Estimates, from a fitted model

ML-estimated resistivity [μΩ cm]:
GaBi2 (P-3m1) is 69
Hf$_{2}$GeN is 34.2
ErFe2Yb2C is 121
Si$_{60}$Pt$_{4}$ is 45.9
Ce2Ta3Sn2Ge3Pd5 is 131
HfGa$_{4}$Co is 37.2
HfSn0.08Ge1.92 (P6422) is 56
RuMn$_{4}$SiB$_{2}$ is 158
CSiZr2 is 35.5
Zr$_{4}$Mn$_{2}$O is 160
Rh$_{4}$Mo is 22.0
Ni$_{0.2}$Li$_{0.8}$Pd$_{2}$Sn is 19.3
CrAs$_{2}$ (C2/m, No. 12) is 177
BaVTe3 is 457
MgCo$_{3}$Sn is 89
Sr$_{5}$Co$_{2}$C$_{4}$ (P4/ncc, No. 130) is 95